Surrogate-model predictions

monoclinic Ta2O5(100) covered by trigonal Ag2F(10-10)
functional: surrogate r²SCAN+rVV10
remark: this method failed a lab check: work of separation
W_sep: 1.24 J m⁻²

P21/m ZrTe3(10-1) on P4/mmm NbIr(110)
functional: surrogate r²SCAN+rVV10
W_sep: 2.56 J m⁻²